compound & space group & method & result \\
\hline
Y$_{2}$B & I4/mcm & ML-DFT-r2SCAN & minimum plasma energy ħω_p 2.28 eV \\
Li$_{2}$MnSbSe$_{4}$ & P$\bar{4}$m2 & ML-r²SCAN+rVV10 & cell volume per atom 24.3 Å3/atom \\